## Er5Ga3 on ZnSe(001)
ML-r²SCAN results
interfacial energy: -1.8 J/m²

## rhombohedral Hf2Co3Ru (R-3m)
ML-r²SCAN results
modulus of rigidity (G): 70 GPa

## (110) tetragonal Fe3Ni4H surface (I4mm)
ML-r²SCAN results
E_ads(F) from r2SCAN: -1.0 eV

## tetragonal copper tungsten sulfide (I-42m), F_S
ML-DD-RSH-CAM results
remark: further charges may be stable
donor level (1+/0) above Ev: 1.4 eV

## tetragonal tin (I4_1/amd), platinum dissolved at low concentration
ML-r²SCAN results
E_sol relative to the pure solute element: -0.5 eV

## tetragonal Li2HgSnTe4 (I-4), Ge_i
an ML model of the study of a defect (r²SCAN, against HSE06's band edges) results
remark: further charges may be stable
defect formation energy at mid-gap under the most favorable growth conditions: 1.8 eV

## amorphous Ge0.42Te0.4Se0.18
ML-r²SCAN+rVV10 results
remark: a learned potential made the glass
mass density (ρ): 5.2 g cm⁻³

## bcc vanadium, aluminum dissolved at low concentration
ML-r²SCAN results
E_sol relative to the pure solute element: -0.7 eV

## ScCu5 (P6/mmm), (30-31) surface
ML-r²SCAN results
E_surf: 1.6 J/m²

## amorphous Ta0.58Hf0.42O2.29
ML-r²SCAN with HSE06's shift results
remark: a learned potential made the glass; this method failed a lab check
predicted Tauc bandgap Eg: 4.8 eV

## monoclinic GeRhSe (P2_1), Cl_Se
ML-HSE results
remark: further charges may be stable
donor level (1+/0) above Ev: 0.6 eV

## orthorhombic Fe13SnH2Pt2 (Imm2)
ML-r²SCAN results
Drude plasma frequency: 4.0 eV

## In0.75Al0.25As0.3125P0.125Sb0.5625/AlAs0.375P0.625 on GaAs(001)
ML-HSE06 + spin-orbit coupling results
remark: this method failed a lab check
valence band offset (In0.75Al0.25As0.3125P0.125Sb0.5625 relative to AlAs0.375P0.625): 1.6 eV

## amorphous Si64Y21Al10Ti5 oxynitride with 16% N
ML-r²SCAN results
remark: a learned potential made the glass
ΔE_form: -2.8 eV per atom

## amorphous Ge0.6Hf0.4As0.85C0.37 on SiGe
ML-r²SCAN with hybrid band edges results
remark: a learned potential made the glass; this method failed a lab check
conduction band offset (Ge0.6Hf0.4As0.85C0.37 minus SiGe): 1.0 eV

## MgO(100) [Fm-3m]/YSF(0001) [P6_3/mmc] heterostructure
ML-r²SCAN+rVV10 with HSE06 band edges results
valence band offset (MgO relative to YSF): -0.3 eV